Values estimated by a neural network for known or invented materials (not calculations)

[ML-HSE06 + spin-orbit coupling] junction between Ge and AlAsSb (Sb content 31.25%) (substrate: GaAs(110)) (remark: this method failed a lab check): valence band lineup (Ge measured from AlAs₀.₆₈₇₅Sb₀.₃₁₂₅) = 0.6 eV
[ML-HSE06 + spin-orbit coupling] junction between In₀.₄₃₇₅Ga₀.₅₆₂₅As₀.₅Sb₀.₅ and In₀.₅Al₀.₁₂₅Ga₀.₃₇₅As (substrate: In₀.₆₂₅Al₀.₃₇₅As(001)) (remark: this method failed a lab check): valence band lineup (In₀.₄₃₇₅Ga₀.₅₆₂₅As₀.₅Sb₀.₅ measured from In₀.₅Al₀.₁₂₅Ga₀.₃₇₅As) = 0.5 eV
[ML-HSE06 + spin-orbit coupling] junction between Mg₀.₃₁₂₅Cd₀.₀₆₂₅Zn₀.₆₂₅O and CdZnO (Cd content 12.5%) (substrate: ZnO(10−10)) (remark: this method failed a lab check): valence band lineup (Mg₀.₃₁₂₅Cd₀.₀₆₂₅Zn₀.₆₂₅O measured from Cd₀.₁₂₅Zn₀.₈₇₅O) = -0.3 eV
[ML-HSE06 + spin-orbit coupling] CdS/GaP0.6875Sb0.3125 on In0.25Ga0.75P(001) (remark: this method failed a lab check): valence band lineup (CdS measured from GaP₀.₆₈₇₅Sb₀.₃₁₂₅) = -1.6 eV
[ML-HSE06 + spin-orbit coupling] junction between InAsSb (Sb content 12.5%) and InAlSb (In content 37.5%) (substrate: GaSb(001)) (remark: this method failed a lab check): valence band lineup (InAs₀.₈₇₅Sb₀.₁₂₅ measured from In₀.₃₇₅Al₀.₆₂₅Sb) = -0.3 eV
[ML-HSE06 + spin-orbit coupling] Hg0.5Cd0.25Mg0.25Se/InP on AlP(110) (remark: this method failed a lab check): valence band lineup (Hg₀.₅Cd₀.₂₅Mg₀.₂₅Se measured from InP) = -0.1 eV
[ML-HSE06 + spin-orbit coupling] junction between AlGaAs (Al content 12.5%) and Ge (substrate: GaAs(001)) (remark: this method failed a lab check): valence band lineup (Al₀.₁₂₅Ga₀.₈₇₅As measured from Ge) = -0.7 eV
[ML-HSE06 + spin-orbit coupling] GaAs0.625Sb0.375/Si0.21875Ge0.78125 on Si0.3125Ge0.6875(001) (remark: this method failed a lab check): valence band lineup (GaAs₀.₆₂₅Sb₀.₃₇₅ measured from Si₀.₂₁₈₇₅Ge₀.₇₈₁₂₅) = 0.2 eV
[ML-HSE06 + spin-orbit coupling] junction between AlAs and Al₀.₀₆₂₅Ga₀.₉₃₇₅As₀.₉₃₇₅P₀.₀₆₂₅ (substrate: Hg₀.₁₈₇₅Cd₀.₈₁₂₅S(110)) (remark: this method failed a lab check): valence band lineup (AlAs measured from Al₀.₀₆₂₅Ga₀.₉₃₇₅As₀.₉₃₇₅P₀.₀₆₂₅) = -0.5 eV
[ML-HSE06 + spin-orbit coupling] AlSb/GaAs0.875Sb0.125 on InAs(001) (remark: this method failed a lab check): valence band lineup (AlSb measured from GaAs₀.₈₇₅Sb₀.₁₂₅) = -0.2 eV
[ML-HSE06 + spin-orbit coupling] junction between GaAsSb (Sb content 56.25%) and GaAsP (P content 6.25%) (substrate: In₀.₇₅Ga₀.₂₅As(001)) (remark: this method failed a lab check): valence band lineup (GaAs₀.₄₃₇₅Sb₀.₅₆₂₅ measured from GaAs₀.₉₃₇₅P₀.₀₆₂₅) = 0.2 eV
[ML-HSE06 + spin-orbit coupling] junction between InP and In₀.₅₆₂₅Al₀.₄₃₇₅As₀.₉₃₇₅P₀.₀₆₂₅ (substrate: In₀.₆₂₅Ga₀.₃₇₅P(001)) (remark: this method failed a lab check): valence band lineup (InP measured from In₀.₅₆₂₅Al₀.₄₃₇₅As₀.₉₃₇₅P₀.₀₆₂₅) = -0.2 eV
[ML-HSE06 + spin-orbit coupling] junction between InGaAs (In content 87.5%) and In₀.₁₂₅Ga₀.₈₇₅P₀.₆₂₅Sb₀.₃₇₅ (substrate: InP(001)) (remark: this method failed a lab check): valence band lineup (In₀.₈₇₅Ga₀.₁₂₅As measured from In₀.₁₂₅Ga₀.₈₇₅P₀.₆₂₅Sb₀.₃₇₅) = -0.2 eV
[ML-HSE06 + spin-orbit coupling] junction between AlAsP (P content 25%) and Sn₀.₃₇₅Co₀.₆₂₅ (substrate: Si₀.₅Ge₀.₅(001)) (remark: this method failed a lab check): valence band lineup (AlAs₀.₇₅P₀.₂₅ measured from Sn₀.₃₇₅Co₀.₆₂₅) = -0.8 eV
[ML-HSE06 + spin-orbit coupling] Hg0.5625Zn0.375Mg0.0625S0.625Se0.125Te0.25/InAs on InP(001) (remark: this method failed a lab check): valence band lineup (Hg₀.₅₆₂₅Zn₀.₃₇₅Mg₀.₀₆₂₅S₀.₆₂₅Se₀.₁₂₅Te₀.₂₅ measured from InAs) = -0.5 eV
[ML-HSE06 + spin-orbit coupling] junction between In₀.₁₂₅Ga₀.₈₇₅As₀.₂₅P₀.₇₅ and In₀.₂₅Al₀.₁₂₅Ga₀.₆₂₅As₀.₈₇₅P₀.₁₂₅ (substrate: Al₀.₃₇₅Ga₀.₆₂₅P(001)) (remark: this method failed a lab check): valence band lineup (In₀.₁₂₅Ga₀.₈₇₅As₀.₂₅P₀.₇₅ measured from In₀.₂₅Al₀.₁₂₅Ga₀.₆₂₅As₀.₈₇₅P₀.₁₂₅) = -0.4 eV